LaSc5Ag4 in P4/mmm, La and Sc on each other's sites, charge: 0 | ML-r2SCAN | energy to exchange two nearby atoms 0.18 eV
Cu2Ge2Te in I4/mmm, no. 139, Cu–Ge antisite pair, charge: 0 | ML-r2SCAN | energy to exchange two nearby atoms 0.84 eV
intermetallic PtZn in R-3m, no. 166, Zn–Pt antisite pair, charge: 0 | ML-r2SCAN | energy to exchange two nearby atoms 1.36 eV
Fe9N6Si8Y7 in Pmma, no. 51, Fe–Y antisite pair, charge: 0 | ML-r2SCAN | energy to exchange two nearby atoms 3.92 eV